Estimates, from a fitted model

For each compound: ML-estimated formation enthalpy [eV/atom]; ML-estimated average atomic volume [Å³ per atom]
hafnium neodymium oxide (Hf3Nd4O12) = -3.86 13.81
TmBr3 (thulium(III) bromide) = -2.16 33.7
SrGeS3 [C2/c] = -1.31 24.8
TlSb3O8 = -1.50 13.64
BaBSiO4F = -3.34 12.42
Ag12Sb4S13 = -0.21 22.1
SbBrF10 = -1.65 15.32
nickel oxide (Ni5O) = -0.31 10.51
La4Ir intermetallic = -0.40 32.7
TbAg3Bi4Te9 = -0.36 30.6
strontium niobium oxide (Sr3Nb2O8) = -3.19 15.30
yttrium scandium oxide (Y5Sc3O12) = -3.95 13.61
copper antimonide (CuSb2) = -0.03 22.9
BaK2Mg(PO4)2 = -2.95 13.49
gallium phosphide (Ga2P) = -0.30 20.3
cesium lead fluoride (Cs2PbF6) = -2.57 20.4
thallium potassium oxide (Tl1.2K0.8O0.91) = -0.98 23.8
BePdF6 = -2.17 11.57
Na3MoN3 = -0.47 15.25
AgB6HO10 = -2.29 10.47
InSeBr (indium selenide bromide) = -0.82 30.2
Co3Cd4 intermetallic = 0.09 16.79
LuBiSSeO [P4/nmm] = -1.75 21.3
zinc antimonide (Zn2Sb) = -0.04 22.0
BiPt7 intermetallic [Fm-3m] = -0.06 16.03
gadolinium barium oxide (Gd2BaO4) = -3.56 16.25
Sr(HO)2 = -2.01 11.96
IrF4 (iridium tetrafluoride) = -1.48 12.98
(NH4)2PdF4 = -1.08 8.63
AgO3 = 0.13 13.10
strontium lutetium holmium oxide (SrLu1.9Ho0.1O4) = -3.66 14.08
TaTi2 intermetallic = -0.02 17.63